Output of a DFT surrogate for possibly hypothetical materials (not calculations)

[ML-r2SCAN+rVV10] OSeW in P-6m2, hexagonal, 300 K: isotopically pure lattice thermal conductivity = 86 W/(m K)
[ML-r²SCAN] Y2Si2NiO8 in C2/c, at 300 K: isotopically pure lattice thermal conductivity = 2.63 W/(m K)
[ML-r²SCAN] F3Ge3O4P in R3, rhombohedral: mean lattice thermal conductivity with one isotope of each element at 300 K by the Boltzmann equation in r2SCAN = 0.94 W/(m K)
[ML-r²SCAN] CaH4N12P6 in Cmce, orthorhombic: mean lattice thermal conductivity with one isotope of each element at 300 K by the Boltzmann equation in r2SCAN = 11.8 W/(m K)
[ML-r2SCAN+U] O4PuSr in C2/m, monoclinic, 300 K: isotopically pure lattice thermal conductivity = 7.3 W/(m K)
[ML-r²SCAN] BiFS in R-3m, rhombohedral, 300 K: isotopically pure lattice thermal conductivity = 2.00 W/(m K)
[ML-r²SCAN] Bi7O20S4Tb in Pc, monoclinic, 300 K: isotopically pure lattice thermal conductivity = 0.76 W/(m K)
[ML-r²SCAN] Al3GeMgN5 in P-42_1m, tetragonal, 300 K: isotopically pure lattice thermal conductivity = 109 W/(m K)
[ML-r2SCAN+U] Ge15O32Te in R-3, rhombohedral, 300 K: isotopically pure lattice thermal conductivity = 12.9 W/(m K)
[ML-r²SCAN] PPrS2Se2 in I-4m2, tetragonal, temperature: 300: mean lattice thermal conductivity with one isotope of each element at 300 K by the Boltzmann equation in r2SCAN = 2.29 W/(m K)
[ML-r²SCAN] Rb3Ra2CdB7O15 in P-1, temperature: 300: mean lattice thermal conductivity with one isotope of each element at 300 K by the Boltzmann equation in r2SCAN = 0.75 W/(m K)
[ML-r2SCAN+rVV10] S5SeSr6 in C2/m, monoclinic, 300 K: isotopically pure lattice thermal conductivity = 8.6 W/(m K)
[ML-r2SCAN+rVV10] Au2BaSe4Si in I222, orthorhombic: mean lattice thermal conductivity with one isotope of each element at 300 K by the Boltzmann equation in r2SCAN = 1.00 W/(m K)
[ML-r2SCAN+U] F4MgMn in P-3m1, trigonal, 300 K: isotopically pure lattice thermal conductivity = 6.3 W/(m K)
[ML-r²SCAN] Cu2HgS4Ti in P-42m, tetragonal, temperature: 300: mean lattice thermal conductivity with one isotope of each element at 300 K by the Boltzmann equation in r2SCAN = 1.18 W/(m K)
[ML-r2SCAN+rVV10] P2RbS6Sb in P2_1, monoclinic: mean lattice thermal conductivity with one isotope of each element at 300 K by the Boltzmann equation in r2SCAN = 0.58 W/(m K)
[ML-r2SCAN+rVV10] CsMgNpTe3 in Cmcm, orthorhombic, 300 K: isotopically pure lattice thermal conductivity = 1.17 W/(m K)
[ML-r2SCAN+rVV10] ordered Cs0.5Rb0.5CaAs in P4mm, tetragonal, 300 K: isotopically pure lattice thermal conductivity = 1.33 W/(m K)
[ML-r2SCAN+rVV10] InGeSe in R-3m, at 300 K: isotopically pure lattice thermal conductivity = 12.1 W/(m K)
[ML-r2SCAN+rVV10] CaSe3Zn2 in Imm2, orthorhombic: mean lattice thermal conductivity with one isotope of each element at 300 K by the Boltzmann equation in r2SCAN = 2.96 W/(m K)
[ML-r²SCAN] CaMgSiS4 in Pnma, at 300 K: isotopically pure lattice thermal conductivity = 3.5 W/(m K)
[ML-r2SCAN+rVV10] As13In19Na7Te14Y in Fmm2, orthorhombic, temperature: 300: mean lattice thermal conductivity with one isotope of each element at 300 K by the Boltzmann equation in r2SCAN = 0.83 W/(m K)
[ML-r²SCAN] NaCdBO3 in P-6, at 300 K: isotopically pure lattice thermal conductivity = 3.6 W/(m K)
[ML-r²SCAN] KCdAs in I41/amd, at 300 K: isotopically pure lattice thermal conductivity = 1.62 W/(m K)
[ML-r²SCAN] Ag5FO16Si4Tb4 in I-4, tetragonal, 300 K: isotopically pure lattice thermal conductivity = 1.35 W/(m K)
[ML-r²SCAN] BaSnGe in Pnma, temperature: 300: mean lattice thermal conductivity with one isotope of each element at 300 K by the Boltzmann equation in r2SCAN = 0.67 W/(m K)
[ML-r²SCAN] CsRb3Ni12O8 in P-1, at 300 K: isotopically pure lattice thermal conductivity = 1.19 W/(m K)
[ML-r2SCAN+rVV10] La3S6Sc in R-3, rhombohedral: mean lattice thermal conductivity with one isotope of each element at 300 K by the Boltzmann equation in r2SCAN = 3.20 W/(m K)
[ML-r²SCAN] SbZn in Pbca, orthorhombic, 300 K: isotopically pure lattice thermal conductivity = 2.53 W/(m K)
[ML-r2SCAN+U] Ba7Cr(BO3)6 in P-1, at 300 K: isotopically pure lattice thermal conductivity = 1.15 W/(m K)
[ML-r2SCAN+U] Cu2F6Ni in C2/c, monoclinic, 300 K: isotopically pure lattice thermal conductivity = 2.79 W/(m K)
[ML-r²SCAN] BeMgSb4Si2 in I-4, tetragonal, temperature: 300: mean lattice thermal conductivity with one isotope of each element at 300 K by the Boltzmann equation in r2SCAN = 24.5 W/(m K)